TbCu4In (space group F-43m); ML-DFT-r2SCAN; ħω_p 1.28 eV
Ba4YCa (space group Imm2); ML-r2SCAN, from the Fermi surface; ⟨ωp⟩ 1.28 eV
Pd2MnSc (space group Fm-3m); ML-DFT-r2SCAN; ħω_p 5.79 eV
Fe3Ga6Al3Mn2Y6 (space group Pmmm); ML-DFT-r2SCAN; ħω_p 1.88 eV
Al2Ta2Sc (space group P4/mbm); ML-DFT-r2SCAN; ħω_p 3.41 eV
Sn2Pt7Ba3 (space group R-3m); ML-DFT-r2SCAN; ħω_p 3.41 eV
W3CoBa4O12 (space group R-3m); ML-DFT-r2SCAN; ħω_p 1.38 eV
Ru4Al13 (space group C2/m); ML-DFT-r2SCAN; ħω_p 2.53 eV
Ti15RhS32 (space group R3m); ML-DFT-r2SCAN; ħω_p 0.88 eV
ScRh4Zn3 (space group P4/mmm); ML-DFT-r2SCAN; ħω_p 5.30 eV
GaNi4Fe3 (space group I4/mmm); ML-DFT-r2SCAN; ħω_p 5.87 eV
HoYSeS (space group R3m); ML-DFT-r2SCAN; ħω_p 2.77 eV
Ni7SnTe3As2Pd5 (space group R-3m); ML-DFT-r2SCAN; ħω_p 3.60 eV
Sc3CuIr4In2 (space group P-4m2); ML-DFT-r2SCAN; ħω_p 3.54 eV
FeTaSi (space group P-62m); ML-DFT-r2SCAN; ħω_p 1.85 eV
Ag2Zn (space group Cmmm); ML-r2SCAN, from the Fermi surface; ⟨ωp⟩ 8.82 eV